Estimated by a model fitted to DFT

| compound | method | remark | work of interfacial separation per unit area [J/m2] |
|---|---|---|---|
| Al(111) on YB-ended YB2(11−21) (aluminium diboride structure) | estimated r2SCAN+rVV10 | this method has passed no lab check, and failed one on pairs that react | 2.28 |